Rough figures, taken from calculations and perturbed at random.

Here the ΔE_seg (bulk Si → interface) for beryllium substituted for germanium or silicon at the interface of Ge grown on Si(001) (1.69×10¹⁴ per cm²) is given by approximate r²SCAN as -1.1 eV.
The approximate HSE06 + spin-orbit coupling data give the valence-band edge of Al0.5625Ga0.4375As above that of Al0.9375Ga0.0625As0.6875P0.3125 for an Al0.5625Ga0.4375As/Al0.9375Ga0.0625As0.6875P0.3125 heterostructure on a (001) Al0.75Ga0.25As substrate as about 0.28 eV.
According to approximate HSE, the E_bind (positive if bound) for neutral pair from neutral constituents for Ga on Sb's site next to Zn on Ga's site in zinc-blende GaSb (F-43m) (remark: Ga_Sb(0) may not be converged) equals about 0.3 eV.
For migration of the Ge_{Mo}–V_{Mo} pair in Mo, the E_f^vac expected from approximate r²SCAN is 3.1 eV.
Next is P-4m2 InGaP2(001) [zincblende (100)] covered by P-6m2 WC(10-10) (remark: this method failed a lab check: a barrier's change between two metals on one substrate), where approximate r2SCAN+rVV10 with HSE06 band edges puts the p-type Schottky barrier height at about 1.18 eV.
Entry for aluminum occupying the silicon site at the interface of GaP grown on (001)-oriented silicon (1.69×10¹⁴ per cm²): approximate HSE ΔE_seg (bulk Si → interface) = -1.1 eV.
Here the ΔE_seg (Al0.25Ga0.75As bulk → interface) for Sc replacing Al or Ga at the interface of Al0.25Ga0.75As grown on GaAs(001) (0.78×10¹⁴ per cm²) is given by approximate r²SCAN as about 0.01 eV.
The grain boundary segregation energy per defect that approximate r2SCAN (Ansatz, relaxing) assigns to a Σ27(115) grain boundary in Cu with its roomy atom taken out is -0.3 eV.
Evaluating the metastable transition level ε(−1/0) measured down from the CBM for the Ge–O complex (Ge_{Si}–O_{i}) in β-Si3N4 with approximate HSE gives 3.20 eV.
With exchange and correlation described by approximate PBE0, the E_bind (positive if bound) for (Si_{Sc}–V_{Sc})⁻⁴ formed from Si_{Sc}⁻¹ + V_{Sc}⁻³ for Si on Sc's site next to a vacancy of Sc in cubic Sc2O3 (Ia-3) is about -0.20 eV.
Q: What is the approximate PBE0 metastable transition level ε(−3/−2) measured from the VBM for the Ba–In complex (Ba_{Hf}–In_{Hf}) in monoclinic HfO2? A: 2.62 eV.
The ΔE_m ([0 1 0] direction) that approximate HSE assigns to N migration by the interstitial mechanism in Al2O3 (C2/m, θ-phase, charge -3) is about 1.60 eV.
For reference, the approximate r2SCAN+rVV10 with HSE06 band edges conduction-band edge of CH above that of SnS for 1L-CH/1L-SnS is 1.6 eV.
